Surrogate-model predictions

[ML-HSE06] m-HfO2, nearest-neighbor pair of a missing Hf atom and Br at an O site (remark: shallow levels aren't counted): charge transition level (+1/-1) below the conduction band minimum = 3.95 eV